These calculated values have been blurred a little, so none is exact

sphalerite ZnSe, Cl_Se-V_Se complex | approximate HSE06 (remark: the host may rearrange around Cl_Se–v_Se(+1)) | association energy for Cl_Se(+1) + v_Se(0) → Cl_Se–v_Se(+1) 0.58 eV
monoclinic HfO2, Sn on Hf's site next to Sr on Hf's site | approximate HSE06 | binding energy for E_F pinned at mid-gap 0.6 eV
InGaZnO4 (P2/m), Sn on the Ga site paired with a W atom occupying an In site, an ordered alloy | approximate HSE06 (remark: Sn_Ga–W_In(+3) can rearrange into a lower defect) | binding energy associated with Sn_Ga(+1) + W_In(+2) → Sn_Ga–W_In(+3) -0.56 eV
monoclinic ZrO2 (P21/c), Y_Zr-F_i complex | approximate HSE06 (remark: Y_Zr–F_i(0) can rearrange into a lower defect; the host may rearrange around Y_Zr–F_i(0); Y_Zr–F_i can rearrange into a lower defect; the host may rearrange around F_i(0); F_i can rearrange into a lower defect) | binding energy (positive if they attract) (between neutral defects) 1.64 eV
hexagonal La2O3 (P-3m1), complex of interstitial oxygen and interstitial oxygen | approximate HSE06 | charge-neutral pair binding energy -0.59 eV
silicon, Au_Si-P_Si complex | approximate HSE06 | complex binding energy with E_F at the valence band's top 0.62 eV
cubic BN, single B vacancy adjacent to a vacancy left by a missing N atom | approximate HSE06 (remark: v_N can rearrange into a lower defect) | binding energy for v_B(0) + v_N(+2) → v_B–v_N(+2) 3.05 eV
cuprite Cu2O, Mg atom occupying a Cu site paired with a H atom at an interstitial site | approximate HSE06 (remark: the host may rearrange around Mg_Cu–H_i(+1)) | binding energy (Fermi level at the valence band's top) -0.16 eV